Within ML-DFT (r2SCAN), GaN(000-1) covered by Pd is found to have an interfacial energy of 0.07 J/m2.
Within ML-DFT (r2SCAN), AlGaN2(10-10) covered by LaSi2 is found to have an interfacial energy of 0.64 J/m2.
Within ML-DFT (r2SCAN), GaAs(100) covered by NbCr2 is found to have an interfacial energy of 0.74 J/m2.
HfW2 on c-BN(001) was studied in ML-DFT (r2SCAN), where its interfacial energy equals 3.41 J/m2.
β-Ga2O3(001) covered by ReSi was studied in ML-DFT (r2SCAN), where its interfacial energy equals 1.04 J/m2.
Within ML-DFT (r2SCAN), Ru2Si on GaN(10-10) is found to have an interfacial energy of 1.88 J/m2.
Within ML-DFT (r2SCAN), 3C-SiC(110) covered by PtTe is found to have an interfacial energy of 1.53 J/m2.
Within ML-DFT (r2SCAN), β-Ga2O3(-201) covered by Ni is found to have an interfacial energy of 2.04 J/m2.
Within ML-DFT (r2SCAN), BAs(110) covered by Ti2Ga is found to have an interfacial energy of 0.55 J/m2.
Within ML-DFT (r2SCAN), Ga2AsP(110) covered by ZrGa is found to have an interfacial energy of 0.20 J/m2.
ZnO(0001) covered by IrSn2 was studied in ML-DFT (r2SCAN), where its interfacial energy equals 1.23 J/m2.
Within ML-DFT (r2SCAN), Ge(100) covered by Ti3Au is found to have an interfacial energy of 0.05 J/m2.